Surrogate-model predictions

Crystal	Functional	Remark	Result
Pt₂Ge (112̄1)/BaCu₂O₂ (100)	ML-r²SCAN+rVV10	this method failed a lab check: work of separation	work of separation per unit area 1.3 J/m²
Ti₂GaN (0001)/Cr₃C (010)	ML-r²SCAN+rVV10	-	work of separation per unit area 5.89 J/m²
F-43m GaP(110) on Pm-3m RbHgF3(110)	ML-r²SCAN+rVV10	-	work of separation per unit area 1.65 J/m²
Cu₂SnTe₃ (121)/Ta₅Ge₃ (110)	ML-r²SCAN+rVV10	-	work of separation per unit area 2.48 J/m²
Fm-3m Rh2P(100) on Fm-3m ScAs(100)	ML-r²SCAN+rVV10	-	work of separation per unit area 3.69 J/m²
NiSb₂ (010)/SrWO₄ (101)	ML-r²SCAN+rVV10	this method failed a lab check: work of separation	work of separation per unit area 0.39 J/m²
Pmmn Cu3Sn(100) on Pm-3m ErMg(111)	ML-r²SCAN+rVV10	-	work of separation per unit area 2.59 J/m²
CrO₂ (101)/PtIn₂ (111)	ML-r²SCAN+rVV10	-	work of separation per unit area 1.36 J/m²
NbB₂ (112̄0)/GdScO₃ (100)	ML-r²SCAN+rVV10	this method failed a lab check: work of separation	work of separation per unit area 1.73 J/m²
Sn (110)/Ta₂B (101)	ML-r²SCAN+rVV10	-	work of separation per unit area 3.06 J/m²
AlN (101̄0)/Ag₂SeO₄ (001)	ML-r²SCAN+rVV10	-	work of separation per unit area 1.92 J/m²
TaSi₂ (0001)/BiTaO₄ (010)	ML-r²SCAN+rVV10	this method failed a lab check: work of separation	work of separation per unit area 1.1 J/m²
MoN (101̄1)/AgCoO₂ (0001)	ML-r²SCAN+rVV10	this method failed a lab check: work of separation	work of separation per unit area 1.94 J/m²
P63mc InN(10-10) on Cm InGa3N4(010) [wurtzite (11-20)]	ML-r²SCAN+rVV10	-	work of separation per unit area 1.82 J/m²
Ta₅Si₃ (101)/Fe₃Al₂Si₄ (010)	ML-r²SCAN+rVV10	-	work of separation per unit area 4.11 J/m²
YbHg (100)/CoGe (100)	ML-r²SCAN+rVV10	-	work of separation per unit area 2.92 J/m²
Rh (001)/CaF₂ (110) interface	ML-r²SCAN+rVV10	this method failed a lab check: a work of adhesion's change between two substrates	interface separation energy 0.72 J/m²
Ir₂Si (001)/Pd₃B (001)	ML-r²SCAN+rVV10	-	work of separation per unit area 3.94 J/m²
Pm-3m RuAl(100) on Cmcm Fe3Al2Si4(010)	ML-r²SCAN+rVV10	-	work of separation per unit area 6.29 J/m²
Ni (111)/PdSb₂ (111)	ML-r²SCAN+rVV10	-	work of separation per unit area 2.59 J/m²
Cd (0001)/PtCoO₂ (112̄0) interface	ML-r²SCAN+rVV10	this method has passed no lab check, and failed one on pairs that react	interface separation energy 1.79 J/m²
VTc (110)/TaB (001)	ML-r²SCAN+rVV10	-	work of separation per unit area 4.93 J/m²
Pt (100)/ZrIr₃ (110)	ML-r²SCAN+rVV10	-	work of separation per unit area 5.22 J/m²
TaTe₂ (201̄)/ErNiSb (110)	ML-r²SCAN+rVV10	this method failed a lab check: work of separation	work of separation per unit area 1.03 J/m²